Surrogate-model predictions

Within surrogate HSE, B on Si's site next to interstitial vanadium (V, which isn't a vacancy) in α-quartz SiO2 in P3221 (remark: shallow levels aren't counted) is found to have a (1+/0) charge transition level above the VBM of 4.78 eV.
A complex of C in an interstitial position and a substitutional Se impurity at the O site in monoclinic zirconium dioxide in P2_1/c, No. 14 was studied in ML-estimated HSE, where its E_bind (positive = bound) for Fermi level at the host's own trapped hole's level equals -2.24 eV.
Within estimated HSE, a complex of a substitutional Mn impurity at the Ti site and a substitutional C impurity at the Ti site in anatase (titanium dioxide) is found to have an E_bind (positive = bound) for (C_Ti–Mn_Ti)⁴⁺ formed from C_Ti¹⁺ + Mn_Ti³⁺ of 0.3 eV.
A complex of a substitutional Na impurity at the Ga site and a substitutional Al impurity at the Ga site in GaAs (gallium arsenide) was studied in ML-predicted HSE, where its E_bind (positive = bound) for (Al_Ga–Na_Ga)⁰ formed from Al_Ga⁰ + Na_Ga⁰ equals 0.09 eV.
Within ML-HSE, a complex of a substitutional Mo impurity at the C site and a substitutional Cd impurity at the C site in 3C-silicon carbide (remark: shallow levels aren't counted) is found to have a (2+/1+) charge transition level above the VBM of 0.69 eV.
A complex of a substitutional P impurity at the Al site and a substitutional Ca impurity at the Al site in AlN (aluminum nitride) was studied in ML-predicted HSE, where its E_bind (positive = bound) for (Ca_Al–P_Al)¹⁺ formed from Ca_Al¹⁻ + P_Al²⁺ equals 1.4 eV.
Br_i diffusion in rutile tin dioxide (q = +3) was studied in estimated r²SCAN, where its migration barrier equals 1.03 eV.
Interstitial H next to interstitial N in HfSiO4 in I41/amd was studied in surrogate HSE, where its E_bind (positive = bound) for (H_i–N_i)³⁺ formed from H_i¹⁺ + N_i²⁺ equals -0.54 eV.